Estimates, from a fitted model

What's the ML-estimated index of refraction of Rb₂CuBr₄H₄Be₂? It's 1.68.